Machine-learned estimates follow: all values approximate what the named method would give, and none is a calculation or measurement. Some random noise has been added.

The ML-estimated hybrid DFT (HSE06) functional places the pairing energy for neutral pair from neutral constituents (positive if bound) for interstitial Al next to interstitial Au in anatase TiO2 (I41/amd) at about 1.70 eV.
[ML-estimated hybrid DFT (HSE06)] The binding energy (positive if they attract) (between neutral defects) for interstitial Mn next to interstitial Zr in bixbyite In2O3 (Ia-3) is -0.9 eV.
For Si containing the fluorine interstitial attached to a vacant site bordered by two Al in substitutional positions, the ML-estimated hybrid DFT (HSE06) trap binding energy (last interstitial only, all species neutral, positive if trapped) is 3.3 eV.
ML-estimated DFT (r2SCAN) work of separation (relaxed separated slabs minus the joined interface, per unit area, with the impurity on its preferred side) for the interface between Cu (111) and tugarinovite-type MoO₂ (-101) containing fluorine at 7.4 atoms per nm² (remark: not checked against measurements): about 1.3 J m-2.
Applied to a single cobalt interstitial trapped by the vacancy-dopant cluster AsV in silicon (Si) (remark: all defects neutral), ML-estimated hybrid DFT (HSE06) gives the interstitial trapping energy as about 4.1 eV.
Estimated segregation energy (energy change on moving the dopant from inside the semiconductor to its most stable interface site) for the silver interstitial at the boundary between Ge (001) and a film of Sc₅Pb₃ (remark: an idealized interface) (ML-estimated DFT (r2SCAN)): -2.0 eV.
